Estimates from a network trained on simulations for real and hypothetical materials (not calculations):

ML-r²SCAN+rVV10 with HSE06 band edges gives a tetragonal YSi2(001) contact to Ta3N5(001) (remark: this method failed a lab check) an electron barrier of 0.2 eV.
ML-r²SCAN+rVV10 with HSE06 band edges gives a Ru(0001) contact to Sr2NBr(10-14) (remark: this method failed a lab check) an electron barrier of 1.2 eV.
ML-r²SCAN+rVV10 with HSE06 band edges predicts that a Mo2B(001) contact to AgCu2PS4(110) (remark: this method failed a lab check) has an electron barrier of 1.7 eV.
ML-r²SCAN+rVV10 with HSE06 band edges predicts that a FeNi3(110) contact to K2HgO2(001) (remark: this method failed a lab check) has an electron barrier of 1.1 eV.
ML-r²SCAN+rVV10 with HSE06 band edges gives an YMg(100) contact to LiH(100) (remark: this method failed a lab check) an electron barrier of 0.8 eV.
ML-r²SCAN+rVV10 with HSE06 band edges predicts that an YZn(110) contact to NaInSe2(11-20) (remark: this method failed a lab check) has an electron barrier of -0.2 eV.
ML-r²SCAN+rVV10 with HSE06 band edges gives a Re(0001) contact to BeSiN2(100) (remark: this method failed a lab check) an electron barrier of 3.5 eV.
ML-r²SCAN+rVV10 with HSE06 band edges predicts that a LaSe(100) contact to BaZrO3(100), fit 2 (remark: this method failed a lab check) has an electron barrier of 0.1 eV.